Estimates, from a fitted model

For each compound: ML-estimated melting point [K]; ML-estimated characteristic Debye temperature [kelvin]; ML-estimated shear modulus G [gigapascals]; ML-estimated tensile modulus [GPa]
GeCl2 415 184 9 23
NiGeO3 1886 607 100 250
Ba3B2O6 1529 228 16 43
ZrI (Pm-3m) 1500 198 23 61
LuGa 1613 259 44 110
Cs0.5Rb1.5 326 50.4 0.8 2.1
Rb3TbCl6 1073 163 7.7 20
SrLu2O4 2478 388 73 180
Li2MnBr4 767 200 11 27
Cs3NiBr5 798 114 5.4 14
K3Os 594 104 2.9 7.4
Ca2Bi17 589 107 11 31
TbEuO3 2458 384 68 180
MoTc2 2155 377 90 260
Na2Sn(AsS3)2 749 223 13 32
V3Cd2Se2 1369 262 40 100
Cs3SmCl6 1111 142 7.0 18
CrAg(AsS3)2 (P2/c) 919 233 17 42
K2Os3S6 1293 222 27 69
RbBI4 529 95.7 4.2 11
Rb2TlCl5 685 136 6.3 16
Rb2HfCl6 1057 161 8.0 20
SnGeTe3 788 151 12 30
GdB4Pd 2055 531 120 280